Estimates only: a machine-learned model predicted what each named method would give, and no value below is a calculation or measurement. Some random noise has been added.

Within ML-HSE06, the binding energy (cost of moving the two defects far apart, all species neutral) for a complex of the Ti interstitial and the Ba_Si substitutional defect at nearest-neighbour separation in SiC (F-43m) comes to 3.09 eV.
In the case of the vacancy-centred CV cluster in silicon with interstitial Li attached, the capture energy (drop in energy on adding one neutral interstitial to the neutral cluster) from ML-HSE06 is 2.5 eV.
We consider SiGe, ordered as zinc blende (the real alloy is random) with one Ba atom in place of a host Ge atom sitting right next to Au occupying one Ge site (remark: all defects neutral), for which the ML-HSE06 pairwise binding energy is 0.8 eV.
ML-HSE06 | germanium with vanadium occupying one Ge site sitting right next to an extra Au atom between lattice sites | pair binding energy (energy of the isolated neutral defects minus that of the neutral pair) | 2.14 eV
The ML-HSE06 result for the pair binding strength (energy by which the neutral pair lies below its separate neutral constituents) of Ga on the Ge sublattice with a single Be atom replacing Ge as its nearest neighbour in quartz-type GeO2 is about 1.31 eV.
This section concerns interstitial Cl at the junction of Ti2Cu3 and Si(110) (remark: an idealized interface), whose solute segregation energy (energy with the dopant at its preferred interface site less that with it in the semiconductor) in ML-r2SCAN is -3.7 eV.
Question: For the 1NN complex of interstitial Al with the Cu_Ge substitutional defect in SiGe, ordered as zinc blende (the real alloy is random), what is the defect binding energy (pair and separate parts all uncharged, positive means bound) in ML-HSE06? Answer: about 3.19 eV.
Question: For Ga(010)/WSi2(101) (molybdenum disilicide structure) with 1.25 ML of O between film and substrate (remark: this method has passed no lab check, and failed one on pairs that react), what is the relaxed work of separation in ML-r2SCAN+rVV10? Answer: about 1.16 J/m².
We consider N at a site normally held by Si at an interface site in the Lu/Si(001) stack (remark: an idealized interface), for which the ML-r2SCAN segregation energy per dopant atom is -3.4 eV.
The ML-r2SCAN number for the best-site segregation energy of interstitial Hf at the plane of contact between NbO and Si(111) (remark: an idealized interface) is -3.16 eV.
[ML-HSE06] The binding energy (cost of moving the two defects far apart, all species neutral) for a defect pair in Si (Fd-3m) with Nb at a site normally held by Si next to a single Li interstitial is 0.8 eV.
